Surrogate-model predictions

monoclinic HfTe3(001) on a tetragonal TaMoN(001) substrate was studied in ML-predicted r²SCAN+rVV10, where its ideal work of separation equals 1.02 J/m².

Within ML-predicted r²SCAN+rVV10, rhombohedral Bi(0001) on a rhombohedral KYS2(10-14) substrate (remark: this method failed a lab check: work of separation) is found to have an ideal work of separation of 0.34 J/m².